Machine-learning estimates, not calculations

formula & functional & remark & work of separation [J/m2] \\
\hline
MoP$_{2}$(010) [Cmc2$_{1}$]/CuS(0001) [P6$_{3}$/mmc] & ML-predicted r²SCAN+rVV10 & - & 1.2 \\
Cu$_{2}$CdSiS$_{4}$(010) [Pmn2$_{1}$]/AlN(10-10) [P6$_{3}$mc] & ML-predicted r²SCAN+rVV10 & - & 0.8 \\
VB$_{2}$(10-12) [P6/mmm]/NdSF(001) [P4/nmm] & ML-predicted r²SCAN+rVV10 & this method failed a lab check: work of separation & 1.8 \\
SrF$_{2}$(111) [Fm-3m]/Mg$_{2}$NF(001) [I4$_{1}$/amd] & ML-predicted r²SCAN+rVV10 & - & 0.6 \\